Estimated by a model fitted to DFT

Task: estimate the ML-r2SCAN result for Mn substituting Hf and migrating via a Hf vacancy in the -1 charge state in HfO2 [P21/c] (monoclinic).
Answer: rate-limiting migration barrier 2.96 eV

Task: estimate the surrogate r2SCAN result for C substituting Ni and migrating via a Ni vacancy in fcc Ni.
Answer: long-range migration barrier 1.31 eV

Task: estimate the ML-predicted HSE06 result for Mg at a site normally held by Si directly beside the Si monovacancy in α-quartz SiO2.
Answer: fixed-charge binding energy for Mg_Si(-2) + v_Si(-3) → Mg_Si–v_Si(-5) -2.24 eV

Task: estimate the surrogate HSE06 result for a nearest-neighbor pair of Re substituting for Ca and B in place of one Ca atom in cubic CaF2 (remark: shallow levels aren't counted).
Answer: transition level for +3/+2 relative to the VBM 3.97 eV

Q: What does surrogate r2SCAN give for Pd_i [+1] in Si3N4 (β-phase)?
A: The migration barrier is 0.24 eV.

Task: estimate the estimated HSE06 result for the Fe-on-Y substitution with the Ti_Y substitutional defect as its nearest neighbour in bixbyite Y2O3.
Answer: complex binding energy with E_F at mid-gap 0.31 eV

Task: estimate the ML-predicted HSE06 result for the nearest-neighbour configuration of one N atom in an interstitial position and one Hf atom in place of a host Al atom in α-Al2O3 (remark: shallow levels aren't counted).
Answer: energy of the +3/+2 transition above the valence band top 0.89 eV

Q: What does ML-HSE06 give for the 1NN complex of In at a site normally held by Zr with substitutional Ga on the Zr site in monoclinic ZrO2?
A: The equilibrium binding energy at the host's own trapped hole's level is 0.98 eV.

Q: What does surrogate HSE06 give for a complex of C in place of one Ga atom and W in place of one Ga atom in wurtzite GaN (remark: shallow levels aren't counted)?
A: The E(+2/+1) − E_VBM is 2.6 eV.

Task: estimate the ML-predicted HSE06 result for substitutional Ag on the C site as a nearest neighbour of substitutional Sc on the Si site in 4H-SiC (remark: shallow levels aren't counted).
Answer: position of the +1/0 level above the VBM 0.92 eV

Task: estimate the ML-estimated HSE06 result for an interstitial H atom with interstitial Si as its nearest neighbour in silicon.
Answer: binding energy (positive if they attract) (H_i(+1) + Si_i(0) → H_i–Si_i(+1)) 2.53 eV

Q: What does surrogate DFT-HSE06 give for a vanadium-on-Ge substitution neighboring a vacant Si site in zincblende SiGe (an ordered alloy)?
A: The association energy (isolated defects minus complex) for vanadium_Ge⁻ + Vac_Si⁰ → (vanadium_Ge–Vac_Si)⁻ is 1.44 eV.

Q: What does ML-predicted HSE06 give for N on As's site next to Ta on Ga's site in zinc-blende GaAs [F-43m]?
A: The binding energy at E_F = the valence band's top is -0.07 eV.

Task: estimate the estimated HSE06 result for Ti in place of one In atom beside substitutional Fe on the In sublattice in In0.5Ga0.5As, with In and Ga in alternate (001) planes (the real alloy is mostly random) (remark: shallow levels aren't counted).
Answer: transition level for +1/0 relative to the VBM 0.13 eV

Task: estimate the ML-predicted HSE06 result for a Hf atom occupying an Al site beside Fe at an Al site in wurtzite AlN (remark: shallow levels aren't counted).
Answer: E(-1/-2) − E_VBM 5.57 eV

Q: What does estimated HSE06 give for one C atom in place of a host S atom in the first coordination shell of the F_i defect in tungstenite (WS2) [P63/mmc]?
A: The neutral binding energy is 0.55 eV.